Estimates for ideal, clean interfaces

- WO2(100) (tugarinovite structure) covered by Ir(001): estimated r²SCAN+rVV10 (remark: this method has passed no lab check, and failed one on pairs that react) ideal work of separation (W_sep) 2.47 J/m2